Predictions of a model fitted to DFT for real and hypothetical materials (not calculations)

orthorhombic Ga<sub>9</sub>Ge<sub>3</sub>Mg<sub>13</sub>Pt<sub>6</sub>Sc<sub>3</sub> in Amm2 by ML-DFT-r2SCAN -> 33 component of the elastic stiffness tensor in Voigt notation 143 GPa
Hf13TiMn2Ga4 in P3 by ML-DFT-r2SCAN -> 33 component of the elastic stiffness tensor in Voigt notation 180 GPa